Estimates for ideal, clean interfaces

Q: What does estimated r2SCAN+rVV10 give for TiSi2(010) [Fddd] grown on Ge4As2Te7(0001) [R-3m] (remark: this method failed a lab check: work of separation)?
A: The interfacial work of separation is 0.96 J/m^2.

Q: What does estimated r2SCAN+rVV10 give for Au(111) [Fm-3m] grown on ZrB12(100) [Fm-3m]?
A: The interfacial work of separation is 2.38 J/m^2.

Q: What does estimated r2SCAN+rVV10 give for YPd3(100) [Pm-3m] grown on SrHfO3(010) [Pnma] (remark: this method failed a lab check: work of separation)?
A: The interfacial work of separation is 2.46 J/m^2.

Task: estimate the estimated r2SCAN+rVV10 result for HoTl(110) [Pm-3m] grown on W2C(010) [Pbcn].
Answer: interfacial work of separation 3.66 J/m^2